Output of a DFT surrogate for possibly hypothetical materials (not calculations):

Calculations on Fe<sub>2</sub>NiSiO<sub>6</sub> [R3m] with ML-r2SCAN+U yield a hole mass of 4 m₀. With ML-r2SCAN+rVV10, we obtain for KRb4I5 [R-3m] a hole mass of 2.9 m₀. Calculations on C<sub>5</sub>H<sub>13</sub>FP<sub>2</sub>O<sub>2</sub> [P-1] with ML-r2SCAN+rVV10 yield a hole mass of 10 m₀. Calculations on Lu<sub>4</sub>Ca<sub>3</sub>O<sub>9</sub> [R3] with ML-r2SCAN meta-GGA yield a hole mass of 3 m₀. With ML-r2SCAN+U, we obtain for MoMnO<sub>3</sub>F<sub>2</sub> [Cmcm] a hole mass of 6 m₀. With ML-r2SCAN+rVV10, we obtain for Ge3OF4 [P213] a hole mass of 4 m₀. Calculations on C<sub>7</sub>H<sub>7</sub>ClN<sub>2</sub>O<sub>3</sub> [C2/c] with ML-r2SCAN+rVV10 yield a hole mass of 7 m₀. Calculations on AlCa<sub>2</sub>AsSe<sub>5</sub> [Pnma] with ML-r2SCAN+rVV10 yield a hole mass of 1.5 m₀.